WAl4 (space group Cm), neutral W vacancy, W-rich by ML-r²SCAN => ΔEf without atomic relaxation 2.55 eV
Mg3Si2B6C8 (space group R-3m), neutral B vacancy defect (v_B), B-rich by ML-r²SCAN => ΔEf without atomic relaxation 6.1 eV
Ni2Ga3 (space group P63/mmc), neutral Ni vacancy defect (v_Ni), Ni-rich by ML-r²SCAN => ΔEf without atomic relaxation 1.34 eV
LaGe (space group Cmcm), neutral Ge vacancy, Ge-rich by ML-r²SCAN => ΔEf without atomic relaxation 2.19 eV
Ni3Ca4 (space group C2/m), neutral Ni vacancy defect (v_Ni), Ni-rich by ML-r²SCAN => ΔEf without atomic relaxation 0.77 eV
NaIO2F2 (space group Cmcm), neutral Na vacancy defect (v_Na), Na-rich by ML-r²SCAN => ΔEf without atomic relaxation 6.4 eV
GaAs (space group F-43m), neutral Ga vacancy defect (v_Ga), Ga-rich by ML-r²SCAN => ΔEf without atomic relaxation 4.01 eV
NdBO3 (space group Cmcm), neutral B vacancy defect (v_B), B-rich by ML-r²SCAN => ΔEf without atomic relaxation 11.2 eV
SrGa4O7 (space group C2/c), neutral Sr vacancy, Sr-rich by ML-r²SCAN => ΔEf without atomic relaxation 11.9 eV
Cd5Te3Se2 (space group I-4m2), neutral Se vacancy defect (v_Se), Se-rich by ML-r²SCAN => ΔEf without atomic relaxation 3.76 eV
Zn2HfO4 (space group P4322), neutral O vacancy defect (v_O), O-rich by ML-r²SCAN => ΔEf without atomic relaxation 5.6 eV
Al35Si2P35 (space group P3m1), neutral Si vacancy defect (v_Si), Si-rich by ML-r2SCAN+rVV10 => ΔEf without atomic relaxation 3.43 eV
Mn2AlC (space group Pmmm), neutral C vacancy defect (v_C), C-rich by ML-r²SCAN => ΔEf without atomic relaxation 0.88 eV
CrNiIr6 (space group P4/mmm), neutral Cr vacancy defect (v_Cr), Cr-rich by ML-r²SCAN => ΔEf without atomic relaxation 2.95 eV
Pd6Ga5 (space group P21/m), neutral Ga vacancy defect (v_Ga), Ga-rich by ML-r²SCAN => ΔEf without atomic relaxation 1.56 eV
AgPdF6 (space group P-1), neutral Ag vacancy defect (v_Ag), Ag-rich by ML-r²SCAN => ΔEf without atomic relaxation 5.2 eV
LiNi9B6Se2 (space group P6422), neutral B vacancy defect (v_B), B-rich by ML-r²SCAN => ΔEf without atomic relaxation 1.47 eV
LiMgPdSi (space group F-43m), neutral Pd vacancy, Pd-rich by ML-r²SCAN => ΔEf without atomic relaxation 2.28 eV
Hf2Al (space group I4/mcm), neutral Al vacancy defect (v_Al), Al-rich by ML-r²SCAN => ΔEf without atomic relaxation 2.95 eV
Mg6Au5 (space group P21/m), neutral Au vacancy defect (v_Au), Au-rich by ML-r²SCAN => ΔEf without atomic relaxation 1.22 eV
Cr2Ni3Pt4 (space group I-4m2), neutral Cr vacancy defect (v_Cr), Cr-rich by ML-r²SCAN => ΔEf without atomic relaxation 2.06 eV
Fe2Bi (space group P2/m), neutral Bi vacancy defect (v_Bi), Bi-rich by ML-r²SCAN => ΔEf without atomic relaxation 1.47 eV
ZnV4O11 (space group P6322), neutral O vacancy defect (Va_O), O-rich by ML-r²SCAN => ΔEf without atomic relaxation 4.25 eV
BaRh2Si2 (space group P21/c), neutral Ba vacancy defect (v_Ba), Ba-rich by ML-r²SCAN => ΔEf without atomic relaxation 3.70 eV
BaNa4CaTi2Rh2 (space group I4/mmm), neutral Na vacancy defect (v_Na), Na-rich by ML-r²SCAN => ΔEf without atomic relaxation 0.93 eV
K2Hg(SO4)2 (space group R-3m), neutral O vacancy defect (v_O), O-rich by ML-r²SCAN => ΔEf without atomic relaxation 2.72 eV
Sr3Sc2Se6 (space group I4/mmm), neutral Sc vacancy, Sc-rich by ML-r²SCAN => ΔEf without atomic relaxation 7.8 eV
Nb14VGa (space group P4/mmm), neutral Nb vacancy, Nb-rich by ML-r²SCAN => ΔEf without atomic relaxation 2.78 eV
Sc6MoO12 (space group R-3), neutral Sc vacancy defect (v_Sc), Sc-rich by ML-r²SCAN => ΔEf without atomic relaxation 15.4 eV
GaCa (space group P6/mmm), neutral Ca vacancy defect (v_Ca), Ca-rich by ML-r²SCAN => ΔEf without atomic relaxation 2.17 eV
TiW3 (space group Fm-3m), neutral Ti vacancy defect (v_Ti), Ti-rich by ML-r²SCAN => ΔEf without atomic relaxation 4.00 eV
Ta3PdAs (space group Pm-3m), neutral Pd vacancy, Pd-rich by ML-r²SCAN => ΔEf without atomic relaxation 2.28 eV